crystal	space group	functional	me* along c [mₑ]
TlSnAsF6	P3	ML-r2SCAN+rVV10	1.05